Q: What does ML-r²SCAN give for ZnBi2Ga2O7 (C2)?
A: The maximum shear piezoelectric response d_shear is 30.9 pC/N.

Q: What does ML-r2SCAN+U+rVV10 shifted to the HSE06 gap give for SrCa3Fe2Cl2O6 (P-1)?
A: The refractive index for 589 nm light polarised parallel to the c-axis is 1.91.

Q: What does ML-r2SCAN+rVV10 give for Rb2CeAcS4 (P2/m)?
A: The CB1–CB2 separation within the CBM spin channel is 0.02 eV.

Task: estimate the ML-r2SCAN+rVV10 shifted to the HSE06 gap result for NaDyS2 (R-3m).
Answer: long-wavelength birefringence 0.119